Approximate values: calculated results with some random noise added.

For the energy of segregation from the bulk of substitutional As on Si site 7 (2 Ti and 4 Si neighbours) in plane 2 of the a-Ti0.50Si0.50/Si contact (wide sample 1), approximate HSE06 with spin–orbit coupling yields -0.48 eV.
Turning to the zinc ferrite (100) (Fd-3m)/tin(IV) fluoride (001) (I4/mmm) heterointerface, the approximate r2SCAN+rVV10 with HSE06 band edges conduction band lineup (ZnFe2O4 measured from SnF4) amounts to 0.53 eV.
As for monolayer MoSe2 on Co(0001), the unrelaxed work of separation W_sep with approximate r2SCAN+rVV10 comes out at about 0.9 J m⁻².
In the approximate r2SCAN description of a Mg_{Ga}-F_{i} pair in GaN (remark: Mg_Ga–F_i can rearrange into a lower defect), the (2−/−) level relative to the valence band maximum is about 0.73 eV.
